Approximate values from a learned model for real and hypothetical materials:

ML-r²SCAN run on La₃Au₈Al₃ (space group #71) finished: solar-weighted absorptance of an optically thick sample = 35 %
ML-r²SCAN run on HoSi₂P₄Rh₄ (space group #25) finished: solar-weighted absorptance of an optically thick sample = 53 %
ML-r²SCAN run on Sc₆Zn₁₁CuAu (space group #38) finished: solar-weighted absorptance of an optically thick sample = 39 %
ML-r²SCAN run on LaMg₃Ag₂ (space group #191) finished: solar-weighted absorptance of an optically thick sample = 31 %
ML-r²SCAN run on Al2InSn3 (space group P-6) finished: solar-weighted absorptance of an optically thick sample = 13 %
ML-r²SCAN run on Pa₂OsAl₃ (space group #26) finished: solar-weighted absorptance of an optically thick sample = 41 %
ML-r²SCAN run on Y₂Cu₅Ag₅ (space group #47) finished: solar-weighted absorptance of an optically thick sample = 28 %
ML-r²SCAN run on Bi₅Ga₃ (space group #140) finished: solar-weighted absorptance of an optically thick sample = 23 %
ML-r²SCAN run on HoTi2Zn2Fe8Mo2 (space group F-43m) finished: solar-weighted absorptance of an optically thick sample = 38 %
ML-r²SCAN run on Er₃MgTaC (space group #146) finished: solar-weighted absorptance of an optically thick sample = 46 %
ML-r²SCAN run on Ca₅MgCu₄ (space group #12) finished: solar-weighted absorptance of an optically thick sample = 26 %
ML-r²SCAN run on ZrBiSb₁₄Rh₇ (space group #69) finished: solar-weighted absorptance of an optically thick sample = 45 %
ML-r2SCAN+rVV10 run on Cu2RhTe6 (space group P-31m) finished: solar-weighted absorptance of an optically thick sample = 27 %
ML-r²SCAN run on CaGa₈IrPd₅Pt₂ (space group #10) finished: solar-weighted absorptance of an optically thick sample = 36 %
ML-r²SCAN run on Co₂Al₅Mo₅ (space group #12) finished: solar-weighted absorptance of an optically thick sample = 41 %
ML-r²SCAN run on Ag7Zn2Pd2 (space group Imm2) finished: solar-weighted absorptance of an optically thick sample = 23 %
ML-r²SCAN run on Mg₈PtAl₂ (space group #12) finished: solar-weighted absorptance of an optically thick sample = 25 %
ML-r²SCAN run on Y2Zn2Sn (space group P4/mbm) finished: solar-weighted absorptance of an optically thick sample = 43 %
ML-r²SCAN run on La₂Rh₃AgSn₄ (space group #115) finished: solar-weighted absorptance of an optically thick sample = 43 %
ML-r²SCAN run on Sc₂Mg₃Mn (space group #12) finished: solar-weighted absorptance of an optically thick sample = 37 %
ML-r²SCAN run on LaMg₃Ga₇Ir (space group #166) finished: solar-weighted absorptance of an optically thick sample = 35 %
ML-r2SCAN+rVV10 run on Mn3In4Ag3Sb2Se12 (space group Pm-3m) finished: solar-weighted absorptance of an optically thick sample = 59 %
ML-r2SCAN+rVV10 run on AuBi2P2 (space group P4222) finished: solar-weighted absorptance of an optically thick sample = 41 %
ML-r²SCAN run on WNi₄Pt (space group #216) finished: solar-weighted absorptance of an optically thick sample = 32 %
ML-r²SCAN run on LaAgPd8Au10 (space group Immm) finished: solar-weighted absorptance of an optically thick sample = 38 %
ML-r2SCAN+rVV10 run on LaCuBi2 (space group I4/mmm) finished: solar-weighted absorptance of an optically thick sample = 45 %
ML-r²SCAN run on Y₃Al₄Ni₂C₂ (space group #63) finished: solar-weighted absorptance of an optically thick sample = 48 %
ML-r²SCAN run on LaY₂Mg₃Ni₂Pd (space group #38) finished: solar-weighted absorptance of an optically thick sample = 37 %
ML-r²SCAN run on Sn₂AlN (space group #156) finished: solar-weighted absorptance of an optically thick sample = 43 %
ML-r²SCAN run on Sc₄SnGeC (space group #63) finished: solar-weighted absorptance of an optically thick sample = 53 %
ML-r²SCAN run on SrAlSn₄ (space group #216) finished: solar-weighted absorptance of an optically thick sample = 23 %
ML-r²SCAN run on AgSi₅Bi (space group #123) finished: solar-weighted absorptance of an optically thick sample = 41 %